These calculated values have been blurred a little, so none is exact

4H-SiC (P63mc), Sc on Si's site next to a vacancy of Si by approximate DFT-HSE06 (remark: Sc_Si–v_Si(0) can rearrange into a lower defect; the host may rearrange around Sc_Si–v_Si(0); Sc_Si–v_Si can rearrange into a lower defect; v_Si can rearrange into a lower defect) → binding energy (positive if they attract) (Sc_Si(0) + v_Si(0) → Sc_Si–v_Si(0)) 0.94 eV
β-Ga2O3, sulfur replacing oxygen neighboring a gallium-site vacancy by approximate DFT-HSE06 (remark: S_O–v_Ga can rearrange into a lower defect; v_Ga can rearrange into a lower defect) → binding energy (positive if they attract) (S_O(0) + v_Ga(-3) → S_O–v_Ga(-3)) 0.4 eV
monoclinic ZrO2 (P2_1/c), niobium replacing zirconium neighboring interstitial oxygen by approximate DFT-HSE06 → transition level above valence band (-1/-2) 4.4 eV
zinc-blende GaAs (F-43m), oxygen replacing arsenic neighboring zinc replacing gallium by approximate DFT-HSE06 (remark: the host may rearrange around O_As(-1)) → binding energy (positive if they attract) (Fermi level at the conduction band's bottom) -0.07 eV
ZnSe (F-43m), vacancy-mediated chlorine diffusion on the selenium sublattice, zinc-blende, triply positive by approximate DFT-r2SCAN (remark: The guest and the vacancy have formal charges of one sign, so they may repel, and be kept together only by the definition) → migration barrier (in all three dimensions) 1.61 eV
wurtzite BeO (P63mc), vacancy of O next to a vacancy of O by approximate DFT-HSE06 → transition level above valence band (-1/-2) 7.89 eV
α-quartz GeO2 (P3_121), aluminum replacing germanium neighboring aluminum replacing germanium by approximate DFT-HSE06 → transition level above valence band (-1/-2) 3.12 eV
w-AlN, carbon replacing nitrogen neighboring lithium replacing aluminum by approximate DFT-HSE06 (remark: C_N–Li_Al(+5) can rearrange into a lower defect; C_N–Li_Al(+5) may not be converged; C_N–Li_Al(+4) can rearrange into a lower defect; C_N–Li_Al(+4) may not be converged; C_N–Li_Al can rearrange into a lower defect) → transition level below conduction band (+5/+4) 5.27 eV